# Learned estimates of DFT results for known or invented materials (not simulated directly)

With ML-r2SCAN, we obtain for Li<sub>21</sub>Nb<sub>8</sub>V<sub>3</sub>O<sub>40</sub> in P2<sub>1</sub> an estimated electronic band gap of 2.42 eV.